Throughout this document, values are a machine-learned model's estimates of what the named functional would produce, not calculations or measurements. Some random noise has been added.

At the estimated HSE06 level, the neutral-pair binding energy (positive when the pair is more stable than its separate neutral parts) for the 1NN complex of the Sr-on-Si substitution with Re occupying one Si site in Si (Fd-3m) is 2.5 eV.
Q: What is the estimated r2SCAN segregation energy per atom (most stable interface position minus a position inside the semiconductor) for an extra Hf atom between lattice sites where HfIr3 meets Si(111) (remark: an idealized interface)? A: -2.7 eV.
The estimated r2SCAN+rVV10 data give the separation energy per unit area (after relaxation, impurity kept on the side that minimizes the energy) for the CoAl(110)-on-TiSi2(001) (C54 structure) interface carrying 6.4 atoms of H per square nanometre (remark: this method has passed no lab check, and failed one on pairs that react) as 2.4 J/m2.
Applied to the first-neighbour pair formed by W substituting for Ge and C on the Ge sublattice in SiGe (remark: all defects neutral), estimated HSE06 gives the binding energy as 0.18 eV.
For a single Cu interstitial at the Os/Si(110) interface (remark: an idealized interface), the interface segregation energy (lowest-energy interface site minus semiconductor bulk site) expected from estimated r2SCAN is -1.3 eV.
